Surrogate-model predictions

Q: What does ML-estimated HSE06 give for Ti at a site normally held by Ga directly beside a single Fe interstitial in wurtzite GaN?
A: The neutral binding energy is 0.51 eV.

Task: estimate the ML-predicted HSE06 result for Ni at a Si site paired with a Fe interstitial in 4H-SiC.
Answer: binding energy (positive if they attract) (Fermi level at the valence band's top) 0.82 eV

Task: estimate the ML-HSE06 result for the carbon vacancy next to interstitial copper in diamond (C).
Answer: neutral-state association energy 7.04 eV

Task: estimate the ML-estimated HSE06 result for the Li interstitial adjacent to C at a site normally held by O in α-Al2O3.
Answer: binding energy of the pair in charge state -1 1.87 eV

Q: What does estimated HSE06 give for N on the Si sublattice adjacent to substitutional W on the Si site in Si2N2O (space group Cmc21)?
A: The binding energy (positive if they attract) (N_Si(0) + W_Si(0) → N_Si–W_Si(0)) is 1.73 eV.

Q: What does ML-predicted HSE06 give for silicon substituting for nitrogen beside scandium on the silicon site in β-Si3N4?
A: The binding energy (attraction positive) for Sc_Si(+1) + Si_N(+2) → Sc_Si–Si_N(+3) is 4.97 eV.

Task: estimate the surrogate HSE06 result for the nearest-neighbour pair of interstitial C and one Ba atom in place of a host Zr atom in monoclinic ZrO2.
Answer: binding energy (attraction positive) for Ba_Zr(-2) + C_i(-2) → Ba_Zr–C_i(-4) -0.45 eV

Task: estimate the estimated HSE06 result for the Ni_i defect as a nearest neighbour of the Nb-on-Hf substitution in monoclinic HfO2 (space group P21/c).
Answer: energy lowering upon pairing, Nb_Hf(+1) + Ni_i(+2) → Nb_Hf–Ni_i(+3) -0.31 eV

Q: What does ML-HSE06 give for one Na atom in an interstitial position adjacent to Pd at a site normally held by Si in diamond cubic Si?
A: The binding energy (positive if they attract) (Pd_Si(-1) + Na_i(+1) → Pd_Si–Na_i(0)) is 0.57 eV.

Q: What does ML-estimated HSE06 give for the Na interstitial and a single Cu interstitial on neighbouring sites in α-quartz SiO2 (space group P3221)?
A: The binding energy for Cu_i(+1) + Na_i(+1) → Cu_i–Na_i(+2) is -0.97 eV.

Task: estimate the ML-predicted HSE06 result for a complex of Mg on the Ti sublattice and the F-on-O substitution at nearest-neighbour separation in rutile TiO2.
Answer: E_B (neutral) 2.84 eV

Q: What does estimated HSE06 give for Sr on Be's site next to interstitial H in wurtzite BeO (space group P63mc)?
A: The complex binding energy, Sr_Be(-2) + H_i(-1) → Sr_Be–H_i(-3) is -0.08 eV.

Q: What does ML-HSE06 give for a N_S substitution next to a Fe_i interstitial in 2H-WS2 (space group P63/mmc)?
A: The energy lowering upon pairing, N_S(-1) + Fe_i(+2) → N_S–Fe_i(+1) is 1.63 eV.

Task: estimate the estimated HSE06 result for the B_In-C_i pair in zinc-blende InP (space group F-43m).
Answer: binding energy with the Fermi level at mid-gap 1.13 eV

Q: What does ML-HSE06 give for the K_Y substitutional defect and one Hf atom in place of a host Y atom on neighbouring sites in bixbyite Y2O3?
A: The association energy for Hf_Y(0) + K_Y(-2) → Hf_Y–K_Y(-2) is 0.31 eV.

Q: What does ML-HSE06 give for the Ga_La-V_Al complex in rhombohedral LaAlO3 (space group R-3c)?
A: The binding energy (positive if they attract) (Fermi level at the valence band's top) is 0.3 eV.